Rough figures, taken from calculations and perturbed at random.

Note on 1L-Sb2Te3/1L-phosphorene (remark: this method failed a lab check: barrier for holes): hole barrier from the lower sheet into the upper with approximate r2SCAN+rVV10 with HSE06 band edges is 0.3 eV.
We consider a-HfO2 covered by largely disordered Ba, with 4.5 interfacial O atoms per nm² (remark: a learned potential made the glass), for which the approximate r2SCAN unrelaxed work of separation is 3.26 J/m².
The transition level above valence band (-1/-3) that approximate HSE06 assigns to P on Si's site next to a vacancy of Hf in HfSiO4 (I41/amd) (remark: P_Si–v_Hf can rearrange into a lower defect) is about 1.1 eV.
With the approximate r2SCAN+rVV10 functional, the unrelaxed work of separation for 1L-WS2 supported on Pd(111) works out to 1.8 J/m².
The lowest energy found relative to the nearest pair (charge -2, 4.5 Å apart) that approximate r2SCAN assigns to C on N's site next to C on N's site in wurtzite GaN (P63mc) is -0.32 eV.
Turning to interstitial O next to interstitial O in monoclinic HfO2 (P21/c) (remark: O_i–O_i(-4) may not be converged), the approximate r2SCAN metastable transition level above valence band (-3/-4) amounts to 1.50 eV.
Based on approximate r2SCAN, the transition level above valence band (+1/0) for the chlorine–vacancy complex (ClO–VO) in alpha-aluminum oxide (R-3c, No. 167) is estimated at about 6.35 eV.
With the approximate HSE06 functional, the segregation energy (from the interior of Si) for the oxygen interstitial defect at the interface formed by Si0.5Ge0.5 on the (111) face of silicon (1.95×10¹⁴ per cm²) (remark: the alloy is an ordered stand-in) works out to -0.3 eV.
Property: valence offset (film less substrate); system: the HfZrO4(001) [P-1] [baddeleyite (001)]/GeSe(001) [Pnma] interface; approximate r2SCAN+rVV10 with HSE06 band edges value: about -3.1 eV.
For the upper bound on the migration barrier (within the (0 1 0) plane) for arsenic interstitial migration in HfZrO4 (HZO) (Pc, No. 7, ordered ferroelectric, +5 charge state), the approximate r2SCAN value is 3.83 eV.
Result for a-ZrO2 covered by crystalline Cr, with 4.5 interfacial O atoms per nm² (remark: a learned potential made the glass), approximate r2SCAN level, unrelaxed work of separation: about 3.58 J/m².
If approximate PBE0 is used for the tin–oxygen complex (Sn_Ga–O_i) in InGaZnO4 (IGZO) (P2/m, No. 10, an ordered alloy) (remark: Sn_Ga–O_i(+1) is lower with its parts further apart), the resulting transition level above valence band (+1/-1) is about 2.11 eV.
Note that the approximate HSE06 metastable transition level below conduction band (+1/0) for La on Hf's site next to S on O's site in monoclinic HfO2 (P21/c) (remark: a level of La_Hf–S_O may be missing) is 2.74 eV.
Evaluating the segregation energy (from the interior of Si0.75Ge0.25) for the sodium interstitial defect at the interface formed by Si0.75Ge0.25 on the (110) face of silicon (1.19×10¹⁴ per cm²) (remark: the alloy is an ordered stand-in) with approximate r2SCAN gives -0.01 eV.
Modelling the vacancy–hydrogen complex (v_Sn–H_i) in rutile tin dioxide (P4_2/mnm, No. 136) (remark: the host may rearrange around v_Sn–H_i(0); v_Sn–H_i can rearrange into a lower defect; v_Sn(0) can rearrange into a lower defect; the host may rearrange around v_Sn(0); v_Sn can rearrange into a lower defect) with approximate HSE06, one finds that the binding energy (positive if they attract) (between neutral defects) is 3.2 eV.
